ML-r²SCAN gives the (100) CuN₃ surface in I4₁/amd, #141 (from the bulk band edges) a valence band maximum below the vacuum level of 4.81 eV.